# Properties predicted by machine learning (not calculations)

| Formula | Theory | Valence-band edge of AlInAs2 above that of ZnCr2O4 [eV] |
|---|---|---|
| P-4m2 AlInAs2(100) [zincblende (110)] on Fd-3m ZnCr2O4(100) | ML-r²SCAN+rVV10 with HSE06 band edges | 1.75 |